Neural-network predictions for real and hypothetical materials (not calculations)

Crystal & Space group & Case & Theory & Remark & Result \\
\hline
Na2Cr2SiS6 & #43 & (111) surface plane & ML-r2SCAN & - & surface energy 0.53 J/m2 \\
Zr-W-Ni compound Zr4WNi3 & #123 & (001) surface plane & ML-r2SCAN & - & surface energy 1.94 J/m2 \\
In0.0625Ga0.9375As/In0.3125Al0.4375Ga0.25As on InAs(001) & - & - & ML-HSE06+SOC & this method failed a lab check & hole barrier from the first layer into the second 0.31 eV \\
Y2RhGe3 (yttrium rhodium germanide) & #194 & (11-22) surface plane & ML-r2SCAN & - & surface energy 1.26 J/m2 \\
FeGaRhO6 (iron gallium rhodium oxide) & #102 & - & ML-HSE06 & - & predicted band gap 0.81 eV \\
TeTa2O6 & C2/c & Ta and Te on each other's sites, charge: 0 & ML-r2SCAN & - & energy to exchange two nearby atoms 3.06 eV \\
a-Sn0.63In0.23Ta0.1Zn0.04Ox & - & - & ML-r2SCAN & a learned potential made the glass & static dielectric constant 15.6 \\
Mg-Ni-Ag compound MgNi6Ag & #187 & - & ML-r2SCAN & - & formation energy 0.08 eV/atom \\